Estimates, from a fitted model

compound | ML-estimated lattice parameter c [Å]
Li2Sn1.57Na0.43Ta3O10 (I4/mmm, no. 139): 20.57
Ba6Br2Ca4O21Si6 (P6_3/m, no. 176): 6.72
DyRbSe2 (R-3m, no. 166): 24.61
Ce2Os3Si5 (P4/mnc, no. 128): 5.81
Tb0.4Zr0.6Co2P2 (I4/mmm): 8.74
BrN3O10 (P-6m2, no. 187): 6.60
Mo2O9Re (P4/nmm, no. 129): 5.65
Fe6Sn2.9P0.1 (P-62m): 4.340
MnRuSi (P-62m, no. 189): 3.506
In0.95Sn0.05 (I4/mmm, no. 139): 6.15
F6K2Ru (P-3m1, no. 164): 5.14
Dy2Os3Sb5 (P4/mnc, no. 128): 6.98
FeNa2S8SrV2 (P-3m1, no. 164): 9.30
Cu2Cd1.16Sn0.84S1.68Se2.32 (I-4, no. 82): 11.05
GdKSe2 (R-3m, no. 166): 23.39
K3Cr2I9 (P63/mmc): 17.72